At the ML model of the study of adsorption in HSE06+D4 (starting from r2SCAN's structures) level, the orthorhombic Sc16Bi5Sb5(010) surface in Imm2 shows an adsorption energy of O by HSE06+D4 of -3.65 eV.
According to an ML model of the study of adsorption in HSE06+D4 (starting from r2SCAN's structures), the monoclinic Ag2HgGeTeS3(010) surface in Cm has an adsorption energy of CO by HSE06+D4 of -0.41 eV.
According to an ML model of the study of adsorption in HSE06+D4 (starting from r2SCAN's structures), the orthorhombic Y2NiFe(122) surface in Amm2 has an adsorption energy of NH3 by HSE06+D4 of -1.02 eV.
According to ML-RPBE, the orthorhombic Ta7MoSi16(013) surface in F222 has an adsorption energy of H by RPBE of -0.16 eV.
According to ML-RPBE, the rhombohedral Ba12RuAu6(10-11) surface in R-3 has an adsorption energy of C by RPBE of 3.08 eV.
According to an ML model of the study of adsorption in HSE06 (starting from r2SCAN's structures), the monoclinic Cd2Pb2As3N(110) surface in C2 has an adsorption energy of O by HSE06 of 1.17 eV.
At the ML-r2SCAN meta-GGA level, the tetragonal CaNiAl6(201) surface in P4/mmm shows an adsorption energy of OH by r2SCAN of -1.70 eV.
At the ML-BEEF-vdW, on RPBE's structures level, the orthorhombic La2CoGe3(001) surface in Fmmm shows an adsorption energy of N by BEEF-vdW of -0.74 eV.